Estimates from a network trained on simulations:

When the interface between Ba₃Sr and amorphous SiO₂ is calculated with ML-r2SCAN meta-GGA (remark: a learned potential made the glass; this method failed a lab check), the effective gate work function φ_m,eff is 2.84 eV.
When the interface between Tl₃Cu and amorphous ZrO₂ is calculated with ML-r2SCAN meta-GGA (remark: a learned potential made the glass; this method failed a lab check), the effective gate work function φ_m,eff is 3.92 eV.
We ran ML-r2SCAN meta-GGA on the interface between Lu₃Ta and amorphous Al₂O₃ (remark: a learned potential made the glass; this method failed a lab check) and found that its effective gate work function φ_m,eff is 3.40 eV.
When the interface between Ca₃Y and amorphous ZrO₂ is calculated with ML-r2SCAN meta-GGA (remark: a learned potential made the glass; this method failed a lab check), the effective gate work function φ_m,eff is 3.54 eV.
When the interface between crystalline Mn and amorphous HfSiO₄, interfacial oxygen 2 nm⁻² is calculated with ML-r2SCAN meta-GGA (remark: a learned potential made the glass; this method failed a lab check), the effective gate work function φ_m,eff is 4.58 eV.
When the interface between crystalline W₃Ta and amorphous Al₂O₃, interfacial oxygen 7 nm⁻² is calculated with ML-r2SCAN meta-GGA (remark: a learned potential made the glass; this method failed a lab check), the effective gate work function φ_m,eff is 4.73 eV.
We ran ML-r2SCAN meta-GGA on crystalline Au3Ni on amorphous ZrO2 (remark: a learned potential made the glass; this method failed a lab check) and found that its effective gate work function φ_m,eff is 4.83 eV.
We ran ML-r2SCAN meta-GGA on the interface between Rh₃Mn and amorphous SiO₂ (remark: a learned potential made the glass; this method failed a lab check) and found that its effective gate work function φ_m,eff is 4.57 eV.
When the interface between In₃Cu and amorphous HfO₂ is calculated with ML-r2SCAN meta-GGA (remark: a learned potential made the glass; this method failed a lab check), the effective gate work function φ_m,eff is 4.03 eV.
When the interface between crystalline Zr₃HfN₄ and amorphous HfO₂, interfacial oxygen 4.5 nm⁻² is calculated with ML-r2SCAN meta-GGA (remark: a learned potential made the glass; this method failed a lab check), the effective gate work function φ_m,eff is 4.05 eV.
We ran ML-r2SCAN meta-GGA on Ba3Y on amorphous ZrO2 (remark: a learned potential made the glass; this method failed a lab check) and found that its effective gate work function φ_m,eff is 3.55 eV.
We ran ML-r2SCAN meta-GGA on the interface between AuMg and amorphous HfSiO₄, interfacial oxygen 4.5 nm⁻² (remark: a learned potential made the glass; this method failed a lab check) and found that its effective gate work function φ_m,eff is 4.35 eV.
We ran ML-r2SCAN meta-GGA on the interface between SbZn and amorphous ZrO₂ (remark: a learned potential made the glass; this method failed a lab check) and found that its effective gate work function φ_m,eff is 4.21 eV.
When the interface between CrPb and amorphous Al₂O₃ is calculated with ML-r2SCAN meta-GGA (remark: a learned potential made the glass; this method failed a lab check), the effective gate work function φ_m,eff is 4.30 eV.
When crystalline Nb3WC4 on amorphous SiO2 is calculated with ML-r2SCAN meta-GGA (remark: a learned potential made the glass; this method failed a lab check), the effective gate work function φ_m,eff is 4.11 eV.
When the interface between Ir₃La and amorphous ZrO₂ is calculated with ML-r2SCAN meta-GGA (remark: a learned potential made the glass; this method failed a lab check), the effective gate work function φ_m,eff is 3.85 eV.
We ran ML-r2SCAN meta-GGA on the interface between SnLa and amorphous SiO₂ (remark: a learned potential made the glass; this method failed a lab check) and found that its effective gate work function φ_m,eff is 3.17 eV.
We ran ML-r2SCAN meta-GGA on the interface between crystalline Zr₃MnN₄ and amorphous HfO₂, interfacial oxygen 7 nm⁻² (remark: a learned potential made the glass; this method failed a lab check) and found that its effective gate work function φ_m,eff is 4.54 eV.
When the interface between Ti₃Pt and amorphous SiO₂ is calculated with ML-r2SCAN meta-GGA (remark: a learned potential made the glass; this method failed a lab check), the effective gate work function φ_m,eff is 3.82 eV.
We ran ML-r2SCAN meta-GGA on the interface between crystalline NbRu and amorphous HfO₂ (remark: a learned potential made the glass; this method failed a lab check) and found that its effective gate work function φ_m,eff is 4.07 eV.
We ran ML-r2SCAN meta-GGA on the interface between CoNb and amorphous HfO₂ (remark: a learned potential made the glass; this method failed a lab check) and found that its effective gate work function φ_m,eff is 3.82 eV.
We ran ML-r2SCAN meta-GGA on Sc3Nb on amorphous SiO2 (remark: a learned potential made the glass; this method failed a lab check) and found that its effective gate work function φ_m,eff is 3.33 eV.
When the interface between TaV and amorphous HfO₂, interfacial oxygen 7 nm⁻² is calculated with ML-r2SCAN meta-GGA (remark: a learned potential made the glass; this method failed a lab check), the effective gate work function φ_m,eff is 4.07 eV.
When the interface between OsPt and amorphous Al₂O₃ is calculated with ML-r2SCAN meta-GGA (remark: a learned potential made the glass; this method failed a lab check), the effective gate work function φ_m,eff is 5.09 eV.